Surrogate-model predictions

ML-predicted r2SCAN+rVV10 gives the cubic Mo3Si(111)/orthorhombic Ti2Se(110) interface a work of separation of 4.16 J/m². ML-predicted r2SCAN+rVV10 predicts that the cubic TlBr(110)/cubic BaSnO3(100) interface has a work of separation of 0.64 J/m². ML-predicted r2SCAN+rVV10 gives the cubic DyH2(110)/tetragonal Ba3SiO5(112) interface (remark: this method failed a lab check: work of separation) a work of separation of 0.86 J/m². ML-predicted r2SCAN+rVV10 gives the rhombohedral Bi4Se3(0001)/trigonal PtSe2(0001) interface a work of separation of 0.39 J/m². ML-predicted r2SCAN+rVV10 predicts that the cubic NdB6(111)/orthorhombic SiSe2(100) interface (remark: this method failed a lab check: work of separation) has a work of separation of 0.31 J/m². ML-predicted r2SCAN+rVV10 gives the rhombohedral ZrCl2(0001)/rhombohedral InF3(0001) interface a work of separation of 0.34 J/m². ML-predicted r2SCAN+rVV10 gives the orthorhombic TaB(001)/cubic BaSe(100) interface (remark: this method failed a lab check: work of separation) a work of separation of 0.89 J/m². ML-predicted r2SCAN+rVV10 gives the rhombohedral CaSnO3(01-12)/monoclinic SrAl4O7(100) interface a work of separation of 1.05 J/m². ML-predicted r2SCAN+rVV10 gives the orthorhombic Nb2B3(010)/monoclinic InNbO4(010) interface (remark: this method failed a lab check: work of separation) a work of separation of 2.91 J/m². ML-predicted r2SCAN+rVV10 gives the hexagonal Ta5N6(0001)/tetragonal FePd(101) interface a work of separation of 2.77 J/m². ML-predicted r2SCAN+rVV10 gives the orthorhombic TiGe2(001)/cubic NiSi2(111) interface a work of separation of 2.13 J/m². ML-predicted r2SCAN+rVV10 predicts that Ti(0001) on HfSiO4(100) (zircon structure) (remark: this method failed a lab check: a work of adhesion's change between two substrates) has a work of separation of 1.95 J/m². ML-predicted r2SCAN+rVV10 predicts that Pm-3m Cu3Au(100) on I-42m Cu2CdGeTe4(001) (remark: this method failed a lab check: work of separation) has a work of separation of 1.8 J/m². ML-predicted r2SCAN+rVV10 gives the cubic TiC(100)/orthorhombic Bi2GeO5(100) interface (remark: this method failed a lab check: work of separation) a work of separation of 1.27 J/m². ML-predicted r2SCAN+rVV10 predicts that the hexagonal MoN(11-20)/rhombohedral MoS2(0001) interface (remark: this method failed a lab check: work of separation) has a work of separation of 1.42 J/m². ML-predicted r2SCAN+rVV10 predicts that the cubic Ac(111)/tetragonal Ba2ZnN2(101) interface (remark: this method failed a lab check: work of separation) has a work of separation of 1.19 J/m².